Compound  Space group  System  Theory  Remark  Result
In0.6875Al0.3125P0.625Sb0.375/In0.25Al0.75As0.8125Sb0.1875 interface (substrate: AlP0.1875Sb0.8125(001))  -  -  ML-HSE06+SOC  this method failed a lab check  electron barrier from the first layer into the second 0.2 eV
HfO2-Al2O3-CaO glass (molar ratio 59.7:29.9:10.4)  -  -  ML-DFT (r2SCAN)  a learned potential made the glass  static dielectric constant 14
Ta3Bi deposited on a-Al2O3, with 7 interfacial O atoms per nm²  -  -  ML-DFT (r2SCAN)  a learned potential made the glass; this method failed a lab check  effective work function 4.5 eV
Ba3Ca2Mg3Ag11 intermetallic  P3, trigonal  -  ML-DFT (r2SCAN)  -  bulk modulus 40 GPa
Ru8Si2P(40-1) surface  C2/m, monoclinic  -  ML-RPBE  -  adsorption energy of H by RPBE -0.5 eV
Nb5Co3 intermetallic  Cmmm, orthorhombic  (010) face  ML-DFT (r2SCAN)  -  work function 4.3 eV
Sb2Te2O (2L)  -  -  ML-r²SCAN+rVV10  this method failed a lab check  work of separation 0.32 J/m²
V2CN  P63/mmc  (10-10) surface  ML-DFT (r2SCAN)  -  work function 4.3 eV
amorphous Nb66Hf21Ta13 oxide  -  -  ML-r²SCAN+rVV10  a learned potential made the glass  formation energy -3.0 eV/atom
dysprosium rhodium carbide (Dy2RhC2)  P-3m1, trigonal  -  ML-r²SCAN, quasi-harmonic to first order  -  mean linear thermal expansion at 300 K by r2SCAN 8 10⁻⁶/K
C6H12N2O2S  P-1  C and N on each other's sites, charge: 0  ML-DFT (r2SCAN)  -  energy to exchange two nearby atoms 1.0 eV
P-4m2 AlInP2(001) [zincblende (100)] on Pbam PbZrO3(011)  -  -  ML-r²SCAN+rVV10  this method failed a lab check  work of separation 1.0 J/m²
strontium cobalt titanium oxide (Sr4CoTiO8)  Cmmm, orthorhombic  at 300 K  ML-r²SCAN+U  -  isotopically pure lattice thermal conductivity 6 W/(m K)
SmMnO3  Pnma  -  ML-r²SCAN+U and HSE06  -  static dielectric constant 17
Bi(0001) on Mo-ended MoB2(0001) (rhombohedral MoB2 structure)  -  -  ML-r²SCAN+rVV10  this method failed a lab check  work of separation 1.8 J/m²
Mg3Al4C4S  P63/mmc, hexagonal  -  ML-r²SCAN+D4  -  shear modulus 94 GPa